At the ML-hybrid DFT (HSE06) level, NbCrFeSi in F-43m shows an estimated Eg^SOC of 0.29 eV.